Surrogate-model predictions (not simulated directly):

amorphous Sn50In29La21 oxide; ML-r2SCAN+rVV10 (remark: a learned potential made the glass); formation energy: -2.16 eV/atom
MnYB [Cmcm]; ML-r2SCAN+rVV10; formation energy: -0.32 eV per atom
NaCl(100)/MgTe(11-20); ML-r2SCAN+rVV10 (remark: this method failed a lab check); work of separation: 0.24 J/m²
Sr2Pd5Sb3 [Ibam]; ML-r²SCAN; bulk modulus: 86 GPa
Ga2Fe2MnNb [I-42d]; ML-r²SCAN; shear modulus: 57 GPa
Pb(001) on BeO(11−20) (wurtzite structure); ML-r2SCAN+rVV10 (remark: this method failed a lab check); work of separation: 0.31 J/m²
ZnAu2SnS4 [P4212], (001) surface, from the bulk band edges; ML-r²SCAN; ionization energy: 5.76 eV
interface between Ag(001) and YAlO3(100) (orthorhombic perovskite type); ML-r2SCAN+rVV10 (remark: this method failed a lab check); work of separation: 0.93 J/m²
bilayer Nb2PdSe6; ML-r2SCAN+rVV10 (remark: this method failed a lab check); work of separation: 0.355 J/m²
SnIrLa [Pnma]; ML-r²SCAN; plasma frequency: 2.80 eV
Fe3V [Pnma]; ML-r²SCAN (remark: without LO-TO splitting); highest zone-center phonon: 333 cm⁻¹
CsCu16As8Au7Se32 (10-1) [Pm]; ML-RPBE; adsorption energy of H by RPBE: -0.03 eV